Neural-network predictions for materials that may not exist (not first-principles results)

- BaSrZn2C4N8 in P3m1: ML-DFT-r2SCAN strongest infrared line wavenumber 2267 cm⁻¹